Formula & Symmetry & System & Theory & Remark & Result \\
\hline
Sc₂SrSiO₆ & Pm & - & ML-r2SCAN meta-GGA & - & static permittivity 14.6 \\
crystalline Mn₃AgN₄ gate on amorphous Al₂O₃ & - & - & ML-r2SCAN meta-GGA & a learned potential made the glass; this method failed a lab check & effective work function 4.21 eV \\
Os(0001) on Al2SiO5(001) (andalusite structure) & - & - & ML-r²SCAN+rVV10 with HSE06 band edges & - & electron barrier 3.91 eV \\
TbYSc2SiGe & Pm & (001) surface & ML-r2SCAN meta-GGA & - & work function 2.75 eV \\
Na5Au3Hf4O12 & P-62m & (11-21) surface & ML-r2SCAN meta-GGA & - & surface energy 1.06 J/m2 \\
HoTe(100) on top of orthorhombic BaTiO₃(100) & - & - & ML-r²SCAN+rVV10 with HSE06 band edges & this method failed a lab check; 4f levels left out & electron barrier 0.14 eV \\
SnSbSe₄ & P2/m & - & ML-r²SCAN+rVV10 & - & plasma frequency 2.59 eV \\
Sr₂BiPO₆ & Cmcm & V(O)×, O-rich & ML-r2SCAN meta-GGA & - & defect formation energy 4.27 eV \\
amorphous germanium aluminum tellurium oxynitride (Ge₀.₅₅Al₀.₄Te₀.₀₅O₀.₇₂N₀.₇₂) & - & - & ML-r2SCAN meta-GGA & a learned potential made the glass & static dielectric constant 10.5 \\
UO₂Br₂ & Pnma & at 300 K & ML-r2SCAN meta-GGA & - & isotopically pure lattice thermal conductivity 1.28 W/(m K) \\
Th₂CsSb₃(100) slab & P2₁/m & - & ML-r²SCAN+rVV10 & - & ionization energy 2.15 eV \\
Bi₂GaSn₆ & I4/mmm & - & ML-r²SCAN+rVV10 & - & energy of formation 0.16 eV/atom \\
CrGa₂Bi₈Si₉O₃₆ & P1 & - & ML-r2SCAN meta-GGA & - & shear modulus 36.9 GPa \\
MgC2O2N2H6I2 & P212121 & - & ML-r²SCAN+rVV10 & - & hole mass 2.68 m_e \\
amorphous Si77Nb11H12 at 2.413 g/cm³ & - & - & ML-r²SCAN+rVV10 & a learned potential made the glass & formation energy 0.15 eV/atom \\
LaMg(100) on top of WSe₂(0001) & - & - & ML-r²SCAN+rVV10 with HSE06 band edges & this method failed a lab check & electron barrier 0.47 eV \\
a-Te₀.₇₆Zr₀.₁₇Si₀.₀₇ & - & - & ML-r²SCAN with HSE06's shift & a learned potential made the glass; this method failed a lab check & estimated Tauc gap 0.88 eV \\
CdHgSrP₂(111̄) slab & P2₁/m & - & ML-r2SCAN meta-GGA & - & ionization energy 4.06 eV \\
amorphous Sb35S19Ba46 & - & - & ML-r²SCAN+rVV10 & a learned potential made the glass & density 5.14 g/cm³ \\
CrWSi₂ & Pmc2₁ & - & ML-r2SCAN meta-GGA & - & bulk modulus 184 GPa \\
GaTlLiRbF₆ & F4̄3m & - & ML-r2SCAN meta-GGA & - & static permittivity 14.5 \\
a-Si₀.₇₁Ti₀.₁₉La₀.₁O₁.₉₅ & - & - & ML-r2SCAN meta-GGA & a learned potential made the glass & estimated gap with tail states 3.44 eV \\
Au₃Sc(110) slab & Pm3̄m & - & ML-r2SCAN meta-GGA & - & work function 4.56 eV \\
As2Te3 & C2/m & As vacancy, in the growth that favours it most & ML-r²SCAN+rVV10 with HSE06 band edges & further charges may be stable & formation energy with Fermi level in mid gap 0.44 eV \\